Rough figures, taken from calculations and perturbed at random

Within approximate HSE06, Hf on In's site next to W on In's site in bixbyite In2O3 in Ia-3 (remark: Hf_In–W_In(+4) may not be converged) is found to have a (+4/+3) level measured from the valence band maximum of 1 eV.

Lithium at a gallium site paired with the nitrogen vacancy in wurtzite GaN was studied in approximate HSE06, where its thermodynamic charge transition level (+1/-1) from the valence band equals 1.24 eV.

The As_Si-O_i pair in alpha-quartz SiO2 in P3221 was studied in approximate HSE06 (remark: the host may rearrange around As_Si–O_i(-3); As_Si–O_i(-3) may not be converged), where its (-1/-3) level measured from the valence band maximum equals 6.68 eV.

Within approximate HSE06, C on the Al site next to substitutional Si on the Al sublattice in α-Al2O3 (remark: C_Al–Si_Al(-2) has rearranged away from the named sites; the host may rearrange around C_Al–Si_Al(-2); C_Al–Si_Al(-3) has rearranged away from the named sites; the host may rearrange around C_Al–Si_Al(-3)) is found to have a transition level above valence band (-2/-3) of 5.5 eV.

A nearest-neighbor pair of As substituting for Te and substitutional Ag on the Cd sublattice in zinc-blende CdTe in F-43m was studied in approximate HSE06 (remark: the host may rearrange around Ag_Cd–As_Te(0)), where its 0/-1 ionization level above the VBM equals 0.51 eV.

Within approximate HSE06, a nearest-neighbor pair of Ti replacing a Hf atom and substitutional La on the Hf sublattice in HfSiO4 in I41/amd is found to have a ε(+1/0) − E_V of 0.46 eV.

A complex of a Ca atom occupying an Y site and F on the O site in C-type Y2O3 was studied in approximate HSE06, where its transition level above valence band (+1/0) equals 0.62 eV.

Aluminum substituting for silicon paired with fluorine substituting for oxygen in zircon, ZrSiO4 was studied in approximate HSE06, where its transition level for +1/0 relative to the VBM equals 0.48 eV.

Within approximate HSE06, substitutional O on the N sublattice in BN in F-43m is found to have a transition level above valence band (+1/-1) of 5.05 eV.

Within approximate HSE06, the first-neighbour pair formed by the O monovacancy and a vacancy on the Ti sublattice in rutile TiO2 in P42/mnm (remark: sensitive to the host's soft mode; the host may rearrange around v_O–v_Ti(+1)) is found to have a location of ε(+1/-2) above the valence band edge of 1.54 eV.

Within approximate HSE06, Ca on Hf's site in monoclinic HfO2 (remark: the host may rearrange around Ca_Hf(0)) is found to have a (0/-2) level measured from the valence band maximum of 1.69 eV.

Zn at a Ga site next to Zn in place of one Ga atom in zinc-blende GaP was studied in approximate HSE06, where its E(-1/-2) − E_VBM equals 0.35 eV.

Substitutional As on the N sublattice in wurtzite AlN was studied in approximate HSE06 (remark: As_N can rearrange into a lower defect), where its thermodynamic charge transition level (+1/0) from the valence band equals 1.55 eV.

Y at a Hf site in Hf0.5Zr0.5O2 in hafnia's polar orthorhombic form, with Hf and Zr in alternate (001) planes was studied in approximate HSE06 (remark: the host may rearrange around Y_Hf(+1)), where its thermodynamic +1/0 level above the valence band equals 0.55 eV.

The nearest-neighbour pair of the Cl_i defect and one Bi atom in place of a host Si atom in diamond cubic Si in Fd-3m was studied in approximate HSE06 (remark: Bi_Si–Cl_i(+2) is lower with its parts further apart), where its transition level above valence band (+2/0) equals 0.64 eV.

Within approximate HSE06, a nearest-neighbor pair of interstitial F and Al replacing a Ge atom in germanium is found to have a transition level above valence band (0/-2) of 0.89 eV.